According to ML-r2SCAN, BaSnC<sub>2</sub>O<sub>6</sub> (Cmcm) has an ionic permittivity of 11.0.

According to ML-r2SCAN, CaUO4 (Pbcm) has an ionic permittivity of 13.1.